Estimates from a network trained on simulations for known or invented materials (not first-principles results).

At the ML-r²SCAN+rVV10 with HSE06 band edges level, P-3m1 MgO2H2(0001) deposited on I4/mmm PbF4(001) shows a valence band offset ΔE_v (positive if lower in PbF4) of 3.1 eV.
According to ML-r²SCAN+rVV10 with HSE06 band edges, Pnnm CrB4(100)/Pmn21 Cu2HgSiS4(110) (remark: this method failed a lab check) has a Schottky barrier Φ_n of 0.7 eV.
According to ML-r²SCAN+rVV10 with HSE06 band edges, Pa-3 PdSb2(110)/P2/c ScTaO4(010) (remark: this method failed a lab check) has a Schottky barrier Φ_n of 1.9 eV.
According to ML-r²SCAN+U, the La–Mo antisite pair in La2FeMoO6 in P21/c (charge: 0) has an antisite pair formation energy (nearby sites) of 2.5 eV.
According to ML-r²SCAN+rVV10, Pb(001)/Sr-terminated SrZrO3(101) (orthorhombic perovskite structure) (remark: this method failed a lab check) has an interfacial work of separation of 0.5 J m-2.
According to ML-r²SCAN+rVV10 with HSE06 band edges, F-43m YNiBi(110) on Pm-3m BaSnO3(100) has a valence band offset ΔE_v (positive if lower in BaSnO3) of 3.4 eV.
At the ML-r²SCAN+rVV10 with HSE06 band edges level, Fm-3m ZrO2(111) on P42/mnm MgF2(101) shows a valence band offset ΔE_v (positive if lower in MgF2) of 2.7 eV.
At the ML-HSE06 level, the (-311) surface of Sm2Hf2RePb2O12 in P1 (from the bulk band edges) (remark: 4f levels left out) shows an ionization potential (IP) of 5.3 eV.